Estimates for ideal, clean interfaces

ML-r2SCAN+rVV10 run on CoGa₃ (111) (P4₂/mnm)/MgCu₂ (111) (Fd3̄m) interface finished: work of separation = 2.6 J/m²
ML-r2SCAN+rVV10 run on Cmcm Pd3Te2(010) on Pnma FeB(210) finished: work of separation = 2.18 J/m²
ML-r2SCAN+rVV10 run on P63/mmc V2AlC(0001) on Fm-3m InTe(111) finished: work of separation = 2.65 J/m²
ML-r2SCAN+rVV10 run on Ti₂O₃ (112̄0) (R3̄c)/TmTl (111) (Pm3̄m) interface finished: work of separation = 2.13 J/m²
ML-r2SCAN+rVV10 run on Ti₃Se₄ (101̄0) (P6₃/m)/Pd₃Sn (110) (Pm3̄m) interface finished: work of separation = 1.9 J/m²
ML-r2SCAN+rVV10 run on Bi₂Ru₂O₇ (100) (Fd3̄m)/Hf₃Te₂ (001) (I4/mmm) interface finished: work of separation = 0.5 J/m²
ML-r2SCAN+rVV10 run on KNdS₂ (101̄4) (R3̄m)/CeO₂ (110) (Fm3̄m) interface finished: work of separation = 0.84 J/m²
ML-r2SCAN+rVV10 run on Ru₂Si (010) (Pnma)/Nb₃B₂ (110) (P4/mbm) interface finished: work of separation = 5.13 J/m²